Surrogate-model predictions

ML-predicted HSE06 predicts that a Ba dopant on a Hf site complexed with the H interstitial in Hf1 O4 Zr1 (Pc, #7) (ordered alloy phase) has a pairing energy for (Ba<sub>Hf</sub>–H<sub>i</sub>)<sup>+1</sup> formed from Ba<sub>Hf</sub><sup>0</sup> + H<sub>i</sub><sup>+1</sup> (positive means attraction) of 0.38 eV.

surrogate HSE06 gives Na on La's site next to interstitial K in rhombohedral LaAlO3 (R-3c) a pairing energy for neutral pair from neutral constituents (positive means attraction) of 5.7 eV.

estimated HSE06 predicts that a Hf dopant on a Ce site complexed with a N dopant on an O site in ceria (CeO<sub>2</sub>) (Fm-3m, #225) has a pairing energy for (Hf<sub>Ce</sub>–N<sub>O</sub>)<sup>+5</sup> formed from Hf<sub>Ce</sub><sup>0</sup> + N<sub>O</sub><sup>+5</sup> (positive means attraction) of 0.89 eV.

surrogate HSE06 predicts that a Sn dopant on a Zn site complexed with the Ni interstitial in O1 Zn1 has a pairing energy for (Sn<sub>Zn</sub>–Ni<sub>i</sub>)<sup>0</sup> formed from Sn<sub>Zn</sub><sup>+1</sup> + Ni<sub>i</sub><sup>0</sup> + e⁻ (positive means attraction) of 0.54 eV.